# A fitted model's guesses for real and hypothetical materials

Cd₂SnP₂Se [I-4m2] | ML-r²SCAN+rVV10 | E_f -0.32 eV per atom
TiAs₂O₇ [C2/c], substitutional Ni impurity at the Ti site | ML-r²SCAN with HSE06 band edges (remark: further charges may be stable) | (-/0) thermodynamic transition level above the valence band edge 1.70 eV